compound & method & remark & work per unit area to separate the interface into two free surfaces [J/m²] \\
\hline
LiGa(111) [Fd$\bar{3}$m]/MnPt(101) [P4/mmm] interface & ML-r2SCAN+rVV10 & this method failed a lab check & 2.00 \\
SrS(100) [Fm$\bar{3}$m]/AgAlO$_2$(10$\bar{1}$0) [P6$_3$/mmc] interface & ML-r2SCAN+rVV10 & this method failed a lab check & 0.54 \\
R-3m Al4C3(0001) on P21/c Ca3WO6(001) & ML-r2SCAN+rVV10 & this method failed a lab check & 1.46 \\
LaMg$_3$(110) [Fm$\bar{3}$m]/Ba$_3$Nb$_2$O$_8$(01$\bar{1}$2) [R$\bar{3}$m] interface & ML-r2SCAN+rVV10 & this method failed a lab check & 0.95 \\
HfO$_2$(010) [Pbca]/KZnF$_3$(100) [Pm$\bar{3}$m] interface & ML-r2SCAN+rVV10 & this method failed a lab check & 1.79 \\
NaScO$_2$(0001) [R$\bar{3}$m]/IrAs$_3$(110) [Im$\bar{3}$] interface & ML-r2SCAN+rVV10 & this method failed a lab check & 0.93 \\
P42/mnm IrO2(100) on Fdd2 Y3Ge5(001), fit 2 & ML-r2SCAN+rVV10 & this method failed a lab check & 3.73 \\
CdAs$_2$(100) [I4$_1$22]/BaZrO$_3$(100) [Pm$\bar{3}$m] interface, lattice match 2 & ML-r2SCAN+rVV10 & this method failed a lab check & 0.72 \\